Output of a DFT surrogate for known or invented materials (not calculations).

## KNaBaO2 [P-3m1, No. 164], (0001) surface
ML-r²SCAN+rVV10 results
ionisation energy: 1.68 eV